Machine-learning estimates, not calculations

compound & symmetry & system & functional & remark & result \\
\hline
diamond cubic Si & - & single Co interstitial with a single Mn interstitial as its nearest neighbour & ML-estimated HSE06 & - & binding energy at E_F = mid-gap 0.08 eV \\
tungstenite (WS$_2$) & P6$_3$/mmc & vanadium interstitial complexed with a boron dopant on a tungsten site & ML-estimated DFT-HSE06 & - & association energy for (B$_\text{W}$–vanadium$_\text{i}$)[-] formed from B$_\text{W}$[2-] + vanadium$_\text{i}$[+] (energy cost of separating the pair) 2.92 eV \\
zinc-blende GaAs & - & B_Ga-Be_i complex & ML-predicted HSE06 & - & charge-neutral pair binding energy 0.67 eV \\
sinoite (Si2N2O) & - & Ag_Si-Zr_Si complex & ML-HSE06 & - & binding energy (positive if they attract) (between neutral defects) 0.57 eV \\
HfO2 & Pca21 & single Se atom replacing O with substitutional Sn on the Hf site as its nearest neighbour & ML-predicted HSE06 & - & energy released by the reaction Se_O(-1) + Sn_Hf(-2) → Se_O–Sn_Hf(-3) 0.52 eV \\
baddeleyite (ZrO2) & - & defect pair of antimony incorporated on the zirconium sublattice and a vanadium interstitial & ML-HSE & - & binding energy (positive if they attract) (Fermi level at mid-gap) -0.21 eV \\
diamond-cubic Ge & - & first-neighbour pair formed by the Cu interstitial and H at an interstitial site & estimated HSE06 & - & pair binding energy for a Fermi level at the conduction band's bottom 1 eV \\
β-Si3N4 & - & As_i carrying total charge +3 & estimated HSE06 & - & migration enthalpy 0.31 eV \\
alpha-quartz SiO2 & P3221 & substitutional Nb on the Si site adjacent to As at a site normally held by Si & surrogate HSE06 & shallow levels aren't counted & transition level for +2/0 relative to the VBM 2.9 eV \\
rutile TiO2 & - & complex of an extra Cu atom between lattice sites and an extra N atom between lattice sites at nearest-neighbour separation & ML-estimated HSE06 & shallow levels aren't counted & transition level for +5/+4 relative to the VBM 0.63 eV \\
zinc-blende CdTe & - & interstitial Li next to interstitial O & ML-HSE06 & - & binding energy (positive if they attract) (Fermi level at the valence band's top) 0.19 eV \\
In0.5Ga0.5As, with In and Ga in alternate (001) planes (the real alloy is mostly random) & - & Ag replacing an In atom next to a Be_Ga substitution & ML-predicted HSE06 & - & charge-conserving binding energy for Ag_In(-1) + Be_Ga(-1) → Ag_In–Be_Ga(-2) -0.19 eV \\
BAs & F-43m & Ti on B moving with a neighbouring V_B carrying total charge 0, zinc-blende & ML-estimated r2SCAN & - & migration barrier 3.87 eV \\
HfZrO4 & Pc & 1NN complex of one Y atom in place of a host Zr atom with Fe on the Hf sublattice, an ordered alloy & ML-estimated HSE06 & - & reaction energy gain for Fe_Hf(-4) + Y_Zr(-1) → Fe_Hf–Y_Zr(-5) -0.37 eV \\
MgO & Fm-3m & copper interstitial beside indium substituting for magnesium & ML-estimated HSE06 & shallow levels aren't counted & +3/+2 level, VBM-referenced 1.93 eV \\
4H-SiC & - & single Cl interstitial with Al at a site normally held by Si as its nearest neighbour & ML-predicted HSE06 & shallow levels aren't counted & 0/-2 ionization level above the VBM 2.89 eV \\
bixbyite Sc2O3 & - & complex of F in place of one O atom and substitutional Re on the Sc sublattice & ML-HSE06 & - & binding energy with the Fermi level at mid-gap -0.5 eV \\
wurtzite ZnO & P63mc & interstitial Cr next to interstitial Zn & ML-predicted HSE06 & - & reaction energy gain for Cr_i(0) + Zn_i(+2) + e⁻ → Cr_i–Zn_i(+1) 0.83 eV \\
β-Ga2O3 & - & nearest-neighbour configuration of the Zr_Ga substitutional defect and one Na atom in an interstitial position & surrogate HSE06 & - & binding energy of the neutral pair -0.34 eV \\
alpha-Al2O3 & R-3c & Cd_Al-Zn_Al pair & ML-predicted HSE06 & - & pair binding energy at total charge -2 -0.45 eV \\
zinc-blende ZnSe & - & diffusing W interstitials in the +1 charge state & ML-estimated r2SCAN & - & long-range migration barrier 0.98 eV \\
bixbyite In2O3 & Ia-3 & Be substituting for In in the first coordination shell of Ca occupying one In site & ML-estimated HSE06 & shallow levels aren't counted & +1/0 level relative to the VBM 0.75 eV \\
tetragonal rutile SnO2 & - & Fe on the Sn sublattice next to a vacant O site & estimated HSE06 & shallow levels aren't counted & ε(+2/+1) − E_V 2.48 eV \\
crystalline InGaZnO4, with Ga and Zn ordered in rows & - & Ga_Zn-P_Ga complex & ML-HSE06 & shallow levels aren't counted & ε(+3/+1) − E_V 2.51 eV \\